ML-GGA-PBEsol predicts that Cu11Ga3 in Amm2 has a phonon-limited resistivity at 300 K of 6 μΩ cm.
ML-r²SCAN gives the Ir(Zn) alloy at 800 K a free energy of segregation to grain boundaries of -0.3 eV.
ML-RPBE gives a (0 1 1)-oriented Pt2PdIn surface in Immm an adsorption energy of H2O by RPBE of -0.1 eV.
ML-r²SCAN gives Li9PtN10 in Cmmm a bulk modulus of 64 GPa.
ML-HSE06 + SOC gives CdS0.75Te0.25/Zn0.25Cd0.1875Mg0.5625Se on InP(001) (remark: this method failed a lab check) a hole barrier from the first layer into the second of 0.6 eV.
ML-r²SCAN gives a (0 1 1)-oriented HfZr2FeCu2Al3 surface in Amm2 a work function of 3.8 eV.
ML-r²SCAN gives Mo/CdSe(10-10) an interface energy of 1.3 J/m².
ML-r2SCAN+rVV10 with HSE06 band edges predicts that the Mo self-interstitial in Pa6Sb10MoIr6 in P63/mmc (Δμ at the growth limit of lowest defect ΔHf) (remark: further charges may be stable) has a formation energy with Fermi level in mid gap of 2.3 eV.
ML-r2SCAN with HSE06's shift gives amorphous Si5Sb60Te26S9 (at.%) (remark: a learned potential made the glass; this method failed a lab check) an estimated Tauc gap of 0.4 eV.
ML-r2SCAN with HSE06 band edges predicts that C on P's site in InAl2P3 in Cc (remark: further charges may be stable) has a transition level above valence band (0/-1) of 0.1 eV.
ML-r²SCAN gives Li3ScAt6 in C2/m a mean linear thermal expansion at 300 K of 32 ppm/K.
ML-r²SCAN gives a crystalline TaAlC2 gate on a-HfO2 (remark: a learned potential made the glass; this method failed a lab check) an effective work function of 4.4 eV.